Surrogate-model predictions (not first-principles results)

Crystal  Space group  System  Theory  Result
Lu3SnN  Pm-3m, No. 221  -  ML-r2SCAN  intrinsic resistivity at 300 K 32.5 μΩ·cm
AlGaN2 (110) [wurtzite (10-10)] on top of trigonal germanium dioxide (10-11)  -  -  ML-r2SCAN+rVV10 with HSE06 band edges  valence band offset of AlGaN2 with respect to GeO2 2.08 eV
Sr5Ti2N6  C2/c  (11-1) surface  ML-r2SCAN  VBM depth below vacuum 2.29 eV
ErAu2 on O-terminated diamond(001)  -  -  ML-r2SCAN  interface energy E_int -4.30 J/m^2